| Compound | Method | Shortest interatomic distance across the interface [Å] |
|---|---|---|
| P63/mmc Hf2S(0001) on P42/mnm MoO2(100), fit 3 | ML-r2SCAN+rVV10 | 2.05 |
| Cs2O(0001) on a Mg2PN3(100) substrate, lattice match 2 | ML-r2SCAN+rVV10 | 3.25 |
| MgAg(100) on a TiC(100) substrate, lattice match 2 | ML-r2SCAN+rVV10 | 2.18 |
| Pbcn W2C(010) on P-3m1 Mg3Nb6O11(11-20) | ML-r2SCAN+rVV10 | 1.96 |
| HfGe2(001) on a NaF(100) substrate | ML-r2SCAN+rVV10 | 2.17 |
| V3Sn(100) on a Si(110) substrate, lattice match 4 | ML-r2SCAN+rVV10 | 2.34 |
| SrN2O6(100) on a LaB6(111) substrate | ML-r2SCAN+rVV10 | 1.90 |
| ZnTe(110) on a Dy2O2Te(102) substrate | ML-r2SCAN+rVV10 | 1.99 |